ML-r²SCAN gives LaRhZnSi2 in I-4m2, No. 119 a formation energy of -0.79 eV/atom.
ML-r²SCAN gives Co4Ge3Sb6Se3 in R-3, No. 148 a high-frequency dielectric constant ε∞ (r2SCAN) of 23.3.